1L α-In₂Se₃ (octahedral indium down) on a PtTe electrode | ML-r2SCAN+rVV10 | unrelaxed W_sep 0.36 J/m²
melt-quenched amorphous Te-Ge-Se-As (29 at.% Ge, 21 at.% Se and 10 at.% As, balance Te) | ML-r2SCAN+D3 (remark: a learned potential made the glass) | estimated E_gap (excl. tail states) 1.10 eV